Estimates for ideal, clean interfaces

hexagonal Hf₅Al₃N (101̄0) on top of monoclinic HfTe₃ (001) was studied in ML-predicted r2SCAN+rVV10, where its work of separation equals 1.8 J/m².
In (101) on top of NiSi₂ (111) was studied in ML-predicted r2SCAN+rVV10 (remark: this method has passed no lab check, and failed one on pairs that react), where its work of separation equals 1.4 J/m².
Within ML-predicted r2SCAN+rVV10, tetragonal Ta₂B (001) on top of tetragonal SnF₄ (001) (remark: this method failed a lab check: work of separation) is found to have a work of separation of 3.2 J/m².
P4/nmm CuMnAs(100) on Pnma SrIn2O4(101) was studied in ML-predicted r2SCAN+rVV10 (remark: this method failed a lab check: work of separation), where its work of separation equals 1.4 J/m².
Within ML-predicted r2SCAN+rVV10, antifluorite Ir₂P (100) on top of orthorhombic In₄Se₃ (010) (remark: this method failed a lab check: work of separation) is found to have a work of separation of 1.3 J/m².
Within ML-predicted r2SCAN+rVV10, tetragonal Ti₅Se₄ (100) on top of cubic CeO₂ (110) (remark: this method failed a lab check: work of separation) is found to have a work of separation of 1.3 J/m².
Within ML-predicted r2SCAN+rVV10, trigonal Sb₂Te (0001) on top of hexagonal YCu₅ (0001) is found to have a work of separation of 1.5 J/m².
tetragonal CuAlS₂ (110) on top of PuBr3-type DyCl₃ (021) was studied in ML-predicted r2SCAN+rVV10, where its work of separation equals 0.4 J/m².
CuPd (110) on top of Ta₂C (011̄2) was studied in ML-predicted r2SCAN+rVV10 (remark: this method has passed no lab check, and failed one on pairs that react), where its work of separation equals 3.8 J/m².
P42/mnm CoGa3(001) on Pm-3m NbO(100) was studied in ML-predicted r2SCAN+rVV10, where its work of separation equals 3.6 J/m².
Within ML-predicted r2SCAN+rVV10, rhombohedral Bi₄Se₃ (0001) on top of hexagonal TaSi₂ (0001) is found to have a work of separation of 0.9 J/m².
Within ML-predicted r2SCAN+rVV10, rhombohedral ZnSnF₆ (011̄2) on top of orthorhombic FeP₂ (001) is found to have a work of separation of 1.2 J/m².
Within ML-predicted r2SCAN+rVV10, Cmcm Hf3AlN(001) on Fm-3m AcH2(110) is found to have a work of separation of 1.8 J/m².
hexagonal VP (101̄0) on top of rhombohedral Ba₂BiSbO₆ (011̄2) was studied in ML-predicted r2SCAN+rVV10 (remark: this method failed a lab check: work of separation), where its work of separation equals 1.1 J/m².
tetragonal PdS (110) on top of cubic BP (110) was studied in ML-predicted r2SCAN+rVV10, where its work of separation equals 1.4 J/m².
tetragonal Ir₃Si (001) on top of cubic LaRh₂ (110) was studied in ML-predicted r2SCAN+rVV10, where its work of separation equals 4.3 J/m².
Within ML-predicted r2SCAN+rVV10, B2 ErMg (110) on top of rhombohedral Y₂C (101̄4) is found to have a work of separation of 1.8 J/m².
Within ML-predicted r2SCAN+rVV10, Ru (0001) on top of TiSi-terminated Ti₅Si₃ (101̄1) (remark: this method has passed no lab check, and failed one on pairs that react) is found to have a work of separation of 4.6 J/m².
cubic NbO (110) on top of orthorhombic Si₂CN₄ (100) was studied in ML-predicted r2SCAN+rVV10 (remark: this method failed a lab check: work of separation), where its work of separation equals 1.7 J/m².
Within ML-predicted r2SCAN+rVV10, cubic V₃Ge (111) on top of trigonal PtSe₂ (0001) is found to have a work of separation of 2.6 J/m².
tetragonal Nb₃B₂ (100) on top of cubic HfN (100) was studied in ML-predicted r2SCAN+rVV10, where its work of separation equals 3.7 J/m².
orthorhombic KO (110) on top of tetragonal SnO₂ (110) was studied in ML-predicted r2SCAN+rVV10, where its work of separation equals 1.6 J/m².
Within ML-predicted r2SCAN+rVV10, Tl (0001) on top of Sc-terminated ScB₂ (112̄1) (remark: this method has passed no lab check, and failed one on pairs that react) is found to have a work of separation of 1.3 J/m².
orthorhombic W₂C (101) on top of monoclinic Ir₄Si₅ (001) was studied in ML-predicted r2SCAN+rVV10, where its work of separation equals 4.5 J/m².